Estimates for ideal, clean interfaces

Compound, Functional, Remark, Separation work [J/m²]
NdSb(100) (Fm-3m)/MgO(100) (Fm-3m) interface, ML-estimated r2SCAN+rVV10, this method failed a lab check: work of separation, 0.55